{"compound": "platinum (001) coating on N-ended ditantalum nitride (11−21) (ε-Fe2N type)", "method": "ML-r2SCAN+rVV10", "remark": "this method failed a lab check", "interfacial work of separation [J m-2]": 3.49}